{"compound": "HfFe2C", "space_group": "P-3m1, no. 164", "method": "ML-r²SCAN", "interband ε2 (1.25 eV)": 27.8}
{"compound": "Y2Sc3Ga2Rh3Au2", "space_group": "P4/mmm", "method": "ML-r²SCAN", "interband ε2 (1.25 eV)": 23.9}
{"compound": "SmPdCu", "space_group": "P6_3/mmc, no. 194", "method": "ML-r²SCAN", "interband ε2 (1.25 eV)": 21.0}
{"compound": "MgRh2Pt", "space_group": "Imma, no. 74", "method": "ML-r²SCAN", "interband ε2 (1.25 eV)": 40.5}
{"compound": "ZrTi2AuN", "space_group": "P4/mmm", "method": "ML-r²SCAN", "interband ε2 (1.25 eV)": 26.7}
{"compound": "La3Pd2Zn4", "space_group": "C2/m, no. 12", "method": "ML-r²SCAN", "interband ε2 (1.25 eV)": 31.9}
{"compound": "FCu2", "space_group": "R-3, no. 148", "method": "ML-r²SCAN", "interband ε2 (1.25 eV)": 7.5}
{"compound": "La2NiIn2", "space_group": "C2/m, no. 12", "method": "ML-r²SCAN", "interband ε2 (1.25 eV)": 24.8}
{"compound": "La2In4Ni3Ag4Ge6", "space_group": "Immm", "method": "ML-r²SCAN", "interband ε2 (1.25 eV)": 30.1}
{"compound": "ZrTa", "space_group": "P4/nmm", "method": "ML-r²SCAN", "interband ε2 (1.25 eV)": 31.7}
{"compound": "CaPt", "space_group": "Cmcm, no. 63", "method": "ML-r²SCAN", "interband ε2 (1.25 eV)": 19.4}
{"compound": "Y4Nb4SeSN4", "space_group": "P-62m, no. 189", "method": "ML-r2SCAN+rVV10", "interband ε2 (1.25 eV)": 21.4}
{"compound": "La3Ni3In2", "space_group": "Pmmm", "method": "ML-r²SCAN", "interband ε2 (1.25 eV)": 27.4}
{"compound": "Rh2CuAl", "space_group": "P21/m", "method": "ML-r²SCAN", "interband ε2 (1.25 eV)": 27.2}
{"compound": "Pr3ZrSb2P2", "space_group": "P3m1, no. 156", "method": "ML-r²SCAN", "interband ε2 (1.25 eV)": 13.0}
{"compound": "AlInSb", "space_group": "F-43m", "method": "ML-r²SCAN", "interband ε2 (1.25 eV)": 25.2}
{"compound": "Hf3Zr2TiMnAlIr", "space_group": "P4mm, no. 99", "method": "ML-r²SCAN", "interband ε2 (1.25 eV)": 34.3}
{"compound": "Hf2Ag9Te4Pt9", "space_group": "P4/mmm, no. 123", "method": "ML-r²SCAN", "interband ε2 (1.25 eV)": 21.9}
{"compound": "Sn4AuSi4", "space_group": "Imma, no. 74", "method": "ML-r²SCAN", "interband ε2 (1.25 eV)": 26.6}
{"compound": "Ca3Sb6Au5", "space_group": "Immm, no. 71", "method": "ML-r²SCAN", "interband ε2 (1.25 eV)": 26.6}
{"compound": "Ni2Ag2P", "space_group": "Ccc2, no. 37", "method": "ML-r²SCAN", "interband ε2 (1.25 eV)": 25.6}
{"compound": "TaCu6Ni5", "space_group": "Cmmm, no. 65", "method": "ML-r²SCAN", "interband ε2 (1.25 eV)": 43.2}
{"compound": "Ca2Pt3PdSb4", "space_group": "P-4m2, no. 115", "method": "ML-r²SCAN", "interband ε2 (1.25 eV)": 23.4}
{"compound": "Ca2La4AlGe3Pd10", "space_group": "P4/mmm, no. 123", "method": "ML-r²SCAN", "interband ε2 (1.25 eV)": 20.4}